# Estimates from a network trained on simulations

## Th2Se5 (space group No. 60), Bi-for-Se substitution
ML-r2SCAN with HSE06 band edges results
remark: further charges may be stable
transition level above valence band (0/-1): 0.06 eV

## BaCd3Fe2As2O12 (space group No. 2)
ML-r2SCAN+U and HSE06 results
electronic permittivity: 4.19

## Pt2O3 (space group No. 64)
ML-r2SCAN results
formation energy: -0.48 eV/atom

## P63/mmc CaIn2P2(0001) on P-3m1 HfS2(0001), fit 2
ML-r2SCAN+rVV10 results
remark: this method failed a lab check
work of separation: 0.83 J/m²

## amorphous Ge21Si16Sn6Te57
ML-r2SCAN+rVV10 results
remark: a learned potential made the glass
density: 5.02 g/cm³

## ScNi2RhI2O12 (space group No. 8)
ML-HSE06, on the structure from r2SCAN+U results
electronic permittivity: 4.50

## Tl3PuU2Te6 (space group No. 12)
ML-r2SCAN+rVV10 results
formation energy: -0.92 eV/atom

## Rh (space group Fm-3m), dilute Ta solute
ML-r2SCAN results
heat of solution from its element: -2.29 eV

## VSnCr (space group No. 63), (001) face
ML-r2SCAN results
surface energy: 1.20 J/m2

## K3Ba6NaTe3Se7 (space group No. 59)
ML-r2SCAN+rVV10 results
mean linear thermal expansion at 300 K: 18.6 ppm/K

## P42/mmc PtS(100) on Fd-3m Ge(111)
ML-r2SCAN+rVV10 with HSE06 band edges results
valence offset (film less substrate): -0.71 eV

## Hf3Zr5Sn3O5 (space group P4/nmm), (101) surface
ML-r2SCAN results
work function: 3.64 eV

## melt-quenched amorphous Al26.5B13.7Ca2.6O46.4N10.9
ML-r2SCAN with HSE06's shift results
remark: a learned potential made the glass; this method failed a lab check
predicted Tauc gap: 5.47 eV

## Pd6AgAl (space group P4/mmm)
ML-r2SCAN results
plasma frequency: 5.47 eV

## melt-quenched amorphous tantalum niobium hafnium oxide (Ta0.54Nb0.29Hf0.17O2.415)
ML-r2SCAN+rVV10 results
remark: a learned potential made the glass
formation energy: -3.07 eV/atom

## MgCdAs4 (space group P21/c), (100) surface
ML-BEEF-vdW, on RPBE's structures results
adsorption energy of H by BEEF-vdW: 0.69 eV

## paralstonite BaCa(CO3)2, (10-10) face, from the bulk band edges
ML-HSE06 results
ionization energy: 7.36 eV

## Nb2V2As5Rh5 (space group No. 82)
ML-r2SCAN results
mean electron effective mass: 0.82 m_e

## amorphous SiO2/HfO2 interface modified by an oxide layer of 75 at.% Ta and 25 at.% In on a cation basis
ML-r2SCAN results
remark: a learned potential made the glass; this method failed a lab check; the HfO2 is largely crystalline
threshold shift: -0.159 V

## TiAl3/InGaP2 (001)
ML-r2SCAN with HSE06 band edges results
remark: this method failed a lab check
electron barrier: 0.64 eV

## Cs2GaP (space group No. 63), antisite Ga on the Cs sublattice
ML-r2SCAN+rVV10 with HSE06 band edges results
remark: further charges may be stable
transition level above valence band (0/-1): 0.67 eV

## BiCuBr4 (space group No. 88)
ML-r2SCAN results
bulk modulus: 22.5 GPa

## ScGa3 on AlGaN2(10-10)
ML-r2SCAN with HSE06 band edges results
remark: this method failed a lab check
electron barrier: 1.58 eV

## BaSb2As (space group C2)
ML-r2SCAN+rVV10 results
formation energy: -0.70 eV/atom

## PtSi/BAs (110)
ML-r2SCAN with HSE06 band edges results
remark: this method failed a lab check
electron barrier: 1.55 eV

## TiMn4TcMo2 (space group Pmmm)
ML-r2SCAN results
predicted band gap: 0.00 eV

## AuMoOs2 (space group No. 225), (311) face
ML-r2SCAN results
adsorption energy of H by r2SCAN: -0.73 eV

## Mg6CRu3 (space group No. 155)
ML-r2SCAN results
formation energy: -0.04 eV/atom

## CsK2TlS3 (space group No. 62)
ML-r2SCAN results
static dielectric constant: 9.7

## FeCo4Rh4 (space group No. 47)
ML-r2SCAN results
phonon-limited resistivity at 300 K: 11.6 μΩ cm

## Zr2Mn3Ga (space group No. 166)
ML-r2SCAN results
shear modulus: 76 GPa

## melt-quenched amorphous (Ge0.53Ti0.32Si0.15)O2
ML-r2SCAN with HSE06's shift results
remark: a learned potential made the glass; this method failed a lab check
predicted Tauc gap: 4.76 eV